{"formula": "cubic YH2(111)/cubic BeTe(110) interface", "xc": "ML-r2SCAN+rVV10 with HSE06 band edges", "remark": "this method failed a lab check", "Schottky barrier to the conduction band [eV]": 0.97}
{"formula": "cubic PtP2(110)/orthorhombic BaNb2O6(010)", "xc": "ML-r2SCAN+rVV10", "remark": "this method failed a lab check", "work of separation per unit area [J m⁻²]": 0.81}
{"formula": "I4/mmm Ba2SnO4(001) on Pnma SrSnO3(001), fit 2", "xc": "ML-r2SCAN+rVV10 with HSE06 band edges", "valence band offset (Ba2SnO4 relative to SrSnO3) [eV]": 1.00}
{"formula": "Na13Y7HgTe17", "sg": "#156", "case": "at 300 kelvin", "xc": "ML-r2SCAN+rVV10", "monoisotopic lattice thermal conductivity [W/m·K]": 1.06}
{"formula": "Hf4CdIn", "sg": "#65", "case": "(110) slab", "xc": "ML-r²SCAN", "surface energy σ [J m⁻²]": 1.74}
{"formula": "YRuGa5", "sg": "P4/mmm", "xc": "ML-r²SCAN", "estimated E_gap [eV]": 0.00}
{"formula": "MgCuAlS3", "sg": "#160", "xc": "ML-r²SCAN", "clamped-ion permittivity ε∞ computed with the r2SCAN functional": 5.78}
{"formula": "interface between crystalline AlBe and amorphous Al2O3, interfacial oxygen 7 nm⁻²", "xc": "ML-r²SCAN", "remark": "a learned potential made the glass; this method failed a lab check", "gate electrode EWF [eV]": 3.48}